Estimates for ideal, clean interfaces

1. ZnO2H2 (001) [P2_12_12_1]/ZrO2 (110) [Fm-3m] junction: ML-estimated r2SCAN+rVV10 ideal work of separation 1.71 J m-2
2. CaTi2O4 (010) [Cmcm]/Rb2PtS2 (011) [Immm] junction: ML-estimated r2SCAN+rVV10 (remark: this method failed a lab check: work of separation) ideal work of separation 0.91 J m-2
3. Ru (0001) [P6_3/mmc]/LaH2 (111) [Fm-3m] junction: ML-estimated r2SCAN+rVV10 ideal work of separation 2.86 J m-2
4. Co2AlSi2 (0001) [P-3m1]/MnGa (001) [P4/mmm] junction: ML-estimated r2SCAN+rVV10 ideal work of separation 3.54 J m-2
5. BaZnOS (110) [Cmcm]/Bi2O3 (010) [P2_1/c] junction: ML-estimated r2SCAN+rVV10 ideal work of separation 0.97 J m-2
6. Ag (110) [Fm-3m]/Bi2Se3O10 (100) [C2/c] junction: ML-estimated r2SCAN+rVV10 (remark: this method failed a lab check: work of separation) ideal work of separation 0.68 J m-2
7. P213 CoSi(100) on Fm-3m DyH2(110): ML-estimated r2SCAN+rVV10 ideal work of separation 2.06 J m-2
8. I4/mmm Y2BiO2(001) on Fm-3m CdF2(110): ML-estimated r2SCAN+rVV10 (remark: this method failed a lab check: work of separation) ideal work of separation 2.58 J m-2
9. Im-3m Ir3Ge7(100) on Fm-3m AgCl(100): ML-estimated r2SCAN+rVV10 (remark: this method failed a lab check: work of separation) ideal work of separation 1.01 J m-2
10. HfIr3 (111) [Pm-3m]/K3P (10-10) [P6_3/mmc] junction: ML-estimated r2SCAN+rVV10 (remark: this method failed a lab check: work of separation) ideal work of separation 1.16 J m-2
11. Cr2AlC (0001) [P6_3/mmc]/ZrTe3 (001) [P2_1/m] junction: ML-estimated r2SCAN+rVV10 ideal work of separation 1.92 J m-2
12. Cs2O (0001) [R-3m]/BN (0001) [P6_3/mmc] junction: ML-estimated r2SCAN+rVV10 ideal work of separation 0.28 J m-2
13. Ta6S (10-1) [C2/c]/SrO (100) [Fm-3m] junction: ML-estimated r2SCAN+rVV10 (remark: this method failed a lab check: work of separation) ideal work of separation 1.71 J m-2
14. Ni3Sn4 (100) [C2/m]/SrF2 (111) [Fm-3m] junction: ML-estimated r2SCAN+rVV10 (remark: this method failed a lab check: work of separation) ideal work of separation 0.62 J m-2
15. NdCuS2 (001) [P2_1/c]/GaS (0001) [P6_3/mmc] junction: ML-estimated r2SCAN+rVV10 ideal work of separation 0.25 J m-2
16. NbP (101) [I4_1md]/ScSe (100) [Fm-3m] junction: ML-estimated r2SCAN+rVV10 ideal work of separation 2.12 J m-2